Li2Sr3PuS6 in No. 12 was studied in ML-r2SCAN, where its formation enthalpy equals -2.04 eV per atom.